{"compound": "Pnma YCuS2(100) on P63/mmc MoTe2(0001)", "method": "ML-r2SCAN+rVV10 with HSE06 band edges", "valence-band edge of the film above that of the substrate [eV]": -0.91}
{"compound": "hexagonal CdS (11-20)/cubic C (111) interface, fit 2", "method": "ML-r2SCAN+rVV10 with HSE06 band edges", "valence-band edge of the film above that of the substrate [eV]": -0.17}
{"compound": "orthorhombic PbO (100)/trigonal AgScSe2 (0001) interface", "method": "ML-r2SCAN+rVV10 with HSE06 band edges", "valence-band edge of the film above that of the substrate [eV]": -1.96}
{"compound": "R-3m Ge4As2Te7(0001) on Immm Sr2PdO3(001)", "method": "ML-r2SCAN+rVV10 with HSE06 band edges", "valence-band edge of the film above that of the substrate [eV]": 0.69}
{"compound": "rhombohedral KLuS2 (10-14)/orthorhombic Ag3AsS4 (010) interface", "method": "ML-r2SCAN+rVV10 with HSE06 band edges", "valence-band edge of the film above that of the substrate [eV]": 0.01}
{"compound": "hexagonal AgCoO2 (0001)/cubic ZnSe (100) interface", "method": "ML-r2SCAN+rVV10 with HSE06 band edges", "valence-band edge of the film above that of the substrate [eV]": 0.10}
{"compound": "perovskite GdScO3 (100)/tetragonal Ca4As2O (001) interface", "method": "ML-r2SCAN+rVV10 with HSE06 band edges", "remark": "4f levels left out", "valence-band edge of the film above that of the substrate [eV]": -3.20}
{"compound": "rhombohedral Fe2O3 (0001)/trigonal TiS2 (0001) interface", "method": "ML-r2SCAN+rVV10 with HSE06 band edges", "valence-band edge of the film above that of the substrate [eV]": -0.63}
{"compound": "orthorhombic SrCaGe (100)/rhombohedral Ba2BiSbO6 (11-20) interface", "method": "ML-r2SCAN+rVV10 with HSE06 band edges", "valence-band edge of the film above that of the substrate [eV]": 1.90}
{"compound": "cubic Si (100)/tetragonal AgGaS2 (101) interface", "method": "ML-r2SCAN+rVV10 with HSE06 band edges", "valence-band edge of the film above that of the substrate [eV]": 1.00}
{"compound": "rhombohedral InSe (0001)/tetragonal Cu2CdGeSe4 (001) interface", "method": "ML-r2SCAN+rVV10 with HSE06 band edges", "valence-band edge of the film above that of the substrate [eV]": -0.75}
{"compound": "TiO2 (110) (P42/mnm)/tetragonal InGaP2 (100) [zincblende (110)] interface", "method": "ML-r2SCAN+rVV10 with HSE06 band edges", "valence-band edge of the film above that of the substrate [eV]": -2.31}
{"compound": "rhombohedral GeTe (11-20)/tetragonal AlInAs2 (100) [zincblende (110)] interface", "method": "ML-r2SCAN+rVV10 with HSE06 band edges", "valence-band edge of the film above that of the substrate [eV]": 0.68}
{"compound": "P4mm BaTiO3(100) on P63mc AlN(11-20)", "method": "ML-r2SCAN+rVV10 with HSE06 band edges", "valence-band edge of the film above that of the substrate [eV]": -0.78}
{"compound": "wurtz-stannite Cu2MgSiS4 (010)/TiO2 (101) (P42/mnm) interface", "method": "ML-r2SCAN+rVV10 with HSE06 band edges", "valence-band edge of the film above that of the substrate [eV]": 1.81}
{"compound": "rhombohedral NaInS2 (10-14)/cubic AlAs (110) interface", "method": "ML-r2SCAN+rVV10 with HSE06 band edges", "valence-band edge of the film above that of the substrate [eV]": -1.68}
{"compound": "kesterite Cu2ZnGeTe4 (001)/tetragonal InGaAs2 (001) [zincblende (100)] interface", "method": "ML-r2SCAN+rVV10 with HSE06 band edges", "valence-band edge of the film above that of the substrate [eV]": -0.03}
{"compound": "tetragonal CaMoO4 (001)/tetragonal BaWO4 (112) interface", "method": "ML-r2SCAN+rVV10 with HSE06 band edges", "valence-band edge of the film above that of the substrate [eV]": -0.06}
{"compound": "Immm RbO(001) on Cmc21 ZrGeTe4(010)", "method": "ML-r2SCAN+rVV10 with HSE06 band edges", "valence-band edge of the film above that of the substrate [eV]": -0.39}
{"compound": "Pnma LaBO3(100) on Fm-3m LiH(100)", "method": "ML-r2SCAN+rVV10 with HSE06 band edges", "valence-band edge of the film above that of the substrate [eV]": -2.21}
{"compound": "P-3m1 SrMg2Sb2(10-11) on I-42d MgSiAs2(001)", "method": "ML-r2SCAN+rVV10 with HSE06 band edges", "valence-band edge of the film above that of the substrate [eV]": 0.41}
{"compound": "tetragonal MgF2 (101)/monoclinic Sr2B2O5 (001) interface", "method": "ML-r2SCAN+rVV10 with HSE06 band edges", "valence-band edge of the film above that of the substrate [eV]": -2.66}
{"compound": "cubic BeS (110)/orthorhombic PbZrO3 (001) interface", "method": "ML-r2SCAN+rVV10 with HSE06 band edges", "valence-band edge of the film above that of the substrate [eV]": 0.70}
{"compound": "cubic SrTiO3 (110)/trigonal Se (10-10) interface", "method": "ML-r2SCAN+rVV10 with HSE06 band edges", "valence-band edge of the film above that of the substrate [eV]": -1.59}